A fitted model's guesses for possibly hypothetical materials (not first-principles results).

ML-r²SCAN+U shifted to the HSE06 gap run on SiNb4O12 [P1] finished: predicted excess of the optical onset over the energy gap = 0.292 eV
ML-r²SCAN+rVV10 shifted to the HSE06 gap run on YPaS₄ [C2/m, No. 12] finished: predicted excess of the optical onset over the energy gap = 0.376 eV
ML-r²SCAN+rVV10 shifted to the HSE06 gap run on C₆H₂BrF₃ [Pc, No. 7] finished: predicted excess of the optical onset over the energy gap = 0.100 eV
ML-r²SCAN+rVV10 shifted to the HSE06 gap run on C₅H₃Ag₂N₂O₅V [P1̄, No. 2] finished: predicted excess of the optical onset over the energy gap = 0.097 eV